ML-r2SCAN + spin-orbit coupling gives YSeBr (Pmmn) a linear spin-splitting coefficient for holes of 0.0000 eV Å.
ML-r2SCAN + spin-orbit coupling predicts that Ga₈Mg₃O₁₆Zn (#115) has a linear spin-splitting coefficient for holes of 0.0009 eV Å.
ML-r2SCAN + spin-orbit coupling predicts that C10H14CdN8O2 (P-1) has a linear spin-splitting coefficient for holes of 0.0000 eV Å.
ML-r2SCAN + spin-orbit coupling predicts that GaO₆SY (#163) has a linear spin-splitting coefficient for holes of 0.0000 eV Å.
ML-r2SCAN + spin-orbit coupling predicts that O₄TeZn (#1) has a linear spin-splitting coefficient for holes of 0.0868 eV Å.
ML-r2SCAN + spin-orbit coupling gives C₂₂H₁₈Sr₄N₄O₈ (#2) a linear spin-splitting coefficient for holes of 0.0000 eV Å.
ML-r2SCAN + spin-orbit coupling predicts that NaPPdSe₂ (#36) has a linear spin-splitting coefficient for holes of 0.1640 eV Å.
ML-r2SCAN + spin-orbit coupling gives C₁₄H₁₄MgN₂O₅ (#2) a linear spin-splitting coefficient for holes of 0.0000 eV Å.
ML-r2SCAN + spin-orbit coupling predicts that BrClFLa (#160) has a linear spin-splitting coefficient for holes of 0.0959 eV Å.
ML-r2SCAN + spin-orbit coupling predicts that C12H10Sb2N2O2 (P21/c) has a linear spin-splitting coefficient for holes of 0.0000 eV Å.
ML-r2SCAN + spin-orbit coupling gives C₂FrS₅ScSe₂ (#5) a linear spin-splitting coefficient for holes of 0.1156 eV Å.
ML-r2SCAN + spin-orbit coupling predicts that CuGe₉H₁₃IN₉S₃ (#2) has a linear spin-splitting coefficient for holes of 0.0000 eV Å.
ML-r2SCAN + spin-orbit coupling gives Tl2SnAs2O6 (R-3m) a linear spin-splitting coefficient for holes of 0.0000 eV Å.
ML-r2SCAN + spin-orbit coupling gives I₃MgNa (#148) a linear spin-splitting coefficient for holes of 0.0000 eV Å.
ML-r2SCAN + spin-orbit coupling predicts that Rb2TlInF6 (Fm-3m) has a linear spin-splitting coefficient for holes of 0.0000 eV Å.
ML-r2SCAN + spin-orbit coupling predicts that HgMgO₂₄S₆Sn₂ (#146) has a linear spin-splitting coefficient for holes of 0.0740 eV Å.
ML-r2SCAN + spin-orbit coupling gives F₄LaNO₂ (#14) a linear spin-splitting coefficient for holes of 0.0000 eV Å.
ML-r2SCAN + spin-orbit coupling predicts that LaO₁₁Ti₄Y (#15) has a linear spin-splitting coefficient for holes of 0.0000 eV Å.
ML-r2SCAN + spin-orbit coupling predicts that LiFe(AsO4)F (P-1) has a linear spin-splitting coefficient for holes of 0.0000 eV Å.
ML-r2SCAN + spin-orbit coupling gives MnNb2O6 (C2/c) a linear spin-splitting coefficient for holes of 0.0000 eV Å.
ML-r2SCAN + spin-orbit coupling predicts that C₃H₉SBr (#11) has a linear spin-splitting coefficient for holes of 0.0000 eV Å.
ML-r2SCAN + spin-orbit coupling predicts that B₅H₅OTl₅ (#150) has a linear spin-splitting coefficient for holes of 0.1479 eV Å.
ML-r2SCAN + spin-orbit coupling gives KSbTe₂ (#2) a linear spin-splitting coefficient for holes of 0.0000 eV Å.
ML-r2SCAN + spin-orbit coupling predicts that Ga₂Se₂Te₂Zn (#5) has a linear spin-splitting coefficient for holes of 0.1868 eV Å.